To the reader: each result here is what a machine-learned model estimates the named functional would give, not a calculation or measurement. Some random noise has been added.

The interface segregation energy for an interstitial Ti atom at the SiGe(110) face beneath a layer of NbGe2 (CrSi2 type) (remark: an idealized interface), according to ML-estimated r2SCAN, is about -2.3 eV.
ML-estimated r2SCAN predicts the segregation energy per dopant atom for an interstitial Zn atom at the junction of YZn and SiGe(001) (remark: an idealized interface) to be -1.77 eV.
For the segregation energy (negative when the best interface site is more stable than a site inside the semiconductor) for the HfH2/Si(111) heterointerface hosting S occupying one Si site (remark: an idealized interface), the ML-estimated r2SCAN value is about -2.8 eV.
Method: ML-estimated r2SCAN; property: segregation energy (negative when the best interface site is more stable than a site inside the semiconductor); structure: the amorphous Ta0.8Zr0.2O2.4/SiGe3(001) heterointerface hosting the N_Si substitutional defect (remark: an idealized interface; a learned potential made the glass); value: -1.54 eV.
With ML-estimated r2SCAN, the dopant segregation energy (best interface site relative to the semiconductor interior, negative if the interface is preferred) for a substitutional Se atom at the boundary between SiGe(001) and a film of amorphous Dy2O3 (remark: an idealized interface; a learned potential made the glass) is about -1.0 eV.
Turning to Nb at an interstitial site where Mo meets Si(110) (remark: an idealized interface), the ML-estimated r2SCAN interface segregation energy (referenced to the dopant inside the semiconductor, negative if the best interface site attracts it) amounts to about -2.84 eV.
We report the ML-estimated r2SCAN segregation energy (minimum dopant energy over interface sites minus its energy within the semiconductor) for substitutional In on the Si site at the TiAl2 (relaxed from COD 1528043)/Si(110) interface (remark: an idealized interface) as about -1.6 eV.
